Estimated by a model fitted to DFT

ML-predicted HSE06 gives Nb on Hf's site next to Nb on Hf's site in polar orthorhombic HfO2 a reaction energy gain for Nb_Hf(+1) + Nb_Hf(+1) → Nb_Hf–Nb_Hf(+2) of 0.06 eV.